| Formula | Space group | Method | Below-bandgap Fresnel reflectance |
|---|---|---|---|
| Ga₂Na₂SiS₆ | Cc | ML-DFT-HSE06 | 0.111 |